Surrogate-model predictions

compound	theory	work of separation [J/m²]
Pt(111) deposited on ZrTe2(0001)	ML-estimated r²SCAN+rVV10	1.14